Surrogate-model predictions

{"formula": "WN (10-12)/HfB2 (10-11) interface", "xc": "surrogate r2SCAN+rVV10", "work of separation [J m⁻²]": 4.41}
{"formula": "Fm-3m BaO(100) on I4/mmm Bi2O2Te(101)", "xc": "surrogate r2SCAN+rVV10", "work of separation [J m⁻²]": 0.81}
{"formula": "ThP (100)/ScAl3 (100) interface", "xc": "surrogate r2SCAN+rVV10", "work of separation [J m⁻²]": 2.02}
{"formula": "MoN (10-10)/Nb (110) interface", "xc": "surrogate r2SCAN+rVV10", "work of separation [J m⁻²]": 4.99}
{"formula": "Fm-3m ScSb(100) on Fm-3m KCl(100)", "xc": "surrogate r2SCAN+rVV10", "remark": "this method failed a lab check: work of separation", "work of separation [J m⁻²]": 0.23}
{"formula": "Ni3Se2 (01-12)/ilmenite-type CaSnO3 (01-12) interface", "xc": "surrogate r2SCAN+rVV10", "remark": "this method failed a lab check: work of separation", "work of separation [J m⁻²]": 0.53}
{"formula": "CrSb (0001)/ZrSiSe (001) interface", "xc": "surrogate r2SCAN+rVV10", "work of separation [J m⁻²]": 0.85}
{"formula": "LaAsTe (001)/BaBiO3 (010) interface", "xc": "surrogate r2SCAN+rVV10", "work of separation [J m⁻²]": 1.77}